Properties predicted by machine learning for real and hypothetical materials

We ran ML-DFT (r2SCAN) on MnPb2IO6 in Pa-3 and found that its shear modulus μ is 36.7 GPa.
When monolayer Bi2Te3 on Zn(0001) is calculated with ML-r²SCAN+rVV10, the unrelaxed interfacial cleavage energy is 0.45 J/m2.
When monoclinic sodium palladium fluoride NaPdF$_{4}$(31$\bar{1}$) in No. 12 is calculated with ML-DFT (r2SCAN), the surface energy per unit area is 0.33 J/m2.
We ran an ML model of a learned potential on non-crystalline Si$_{0.77}$La$_{0.13}$Ta$_{0.1}$O$_{1.985}$ and found that its mass density is 3.21 g cm⁻³.
We ran ML-r²SCAN+rVV10 on non-crystalline In$_{0.05}$Ge$_{0.2}$Te$_{0.75}$ (remark: a learned potential made the glass) and found that its mass density is 5.51 g cm⁻³.
We ran ML-DFT (r2SCAN) on In dissolved in Ni at 750 K and found that its ΔG$_{seg}$ at grain boundaries is -0.73 eV.
When MgSnP14 in Pnma is calculated with ML-DFT (r2SCAN), the static k value is 11.1.
When orthorhombic Cs-Pb-Bi compound CsPbBi(101) in No. 62 is calculated with ML-DFT (r2SCAN), the ionization potential (IP) is 3.10 eV.
We ran ML-r²SCAN+rVV10 with HSE06 band edges on a Zn monovacancy (VZn) in monoclinic Be$_{4}$CdOTe$_{10}$Zn$_{6}$ in No. 14 (remark: further charges may be stable) and found that its (0/-) charge transition level above the VBM is 0.23 eV.
When Sr2MgSbTe2F5 in P63/mmc is calculated with ML-HSE06+D3, the heat of formation is -2.83 eV per atom.
When trigonal InS$_{21}$Si$_{3}$Y$_{9}$ in No. 156 is calculated with ML-r²SCAN+rVV10, the hole effective mass is 3.3 m0.
We ran ML-r²SCAN+rVV10 on Ca$_{4}$P$_{2}$O (001)/TiO$_{2}$ (112) [I4$_{1}$/amd] (remark: this method failed a lab check) and found that its ideal work of separation is 0.88 J/m2.
We ran ML-DD-RSH-CAM on As vacancy in Ca5Ga2As6 in Pbam (remark: further charges may be stable) and found that its (0/-) charge transition level above the VBM is 0.47 eV.
When the O-terminated diamond (111)/Y interface is calculated with ML-r²SCAN with HSE06 band edges (remark: this method failed a lab check), the barrier height Φ$_{Bn}$ is 4.29 eV.
When orthorhombic thorium tantalum silicide Th$_{5}$Ta$_{5}$Si$_{6}$ in No. 38 is calculated with ML-r²SCAN+rVV10, the shear modulus μ is 70 GPa.
When orthorhombic Ca-Cu compound Ca$_{2}$Cu$_{3}$ in No. 63 is calculated with ML-DFT (r2SCAN), the estimated bandgap energy is 0.00 eV.
When tetragonal AuCuSiTe$_{4}$Zn(100) in No. 82 is calculated with ML-DFT (r2SCAN), the surface energy per unit area is 0.40 J/m2.
We ran ML-r²SCAN+U and HSE06 on LaMn4GaNiO10 in P2/m and found that its static k value is 15.9.
We ran ML-hybrid DFT (HSE06) on Zr2AgIrWSe9 in Fd-3m and found that its estimated bandgap energy is 0.18 eV.
We ran ML-r²SCAN+rVV10 on tetragonal BiSe(101) in No. 129 and found that its surface energy per unit area is 0.31 J/m2.
When the Al$_{2}$SiO$_{5}$ (001) (andalusite structure)–Pt (111) interface is calculated with ML-r²SCAN+rVV10 with HSE06 band edges, the barrier height Φ$_{Bn}$ is 4.39 eV.
We ran ML-r²SCAN+rVV10 with HSE06 band edges on a Te monovacancy (VTe) in tetragonal ordered AgIn$_{0.5}$Al$_{0.5}$Te$_{2}$ in No. 82 (in the growth that favours it most) (remark: further charges may be stable) and found that its E$_{form}$ (E$_{F}$ at midgap) is 1.97 eV.
We ran ML-DFT (r2SCAN) on the Au$_{3}$Al–amorphous ZrO$_{2}$ interface, with 4.5 O/nm² at the interface (remark: a learned potential made the glass) and found that its work of separation with slabs frozen at the interface geometry is 4.12 J/m2.
When Sr2Mn3V4W2O23 in Cc is calculated with ML-r²SCAN+U and HSE06, the static k value is 15.1.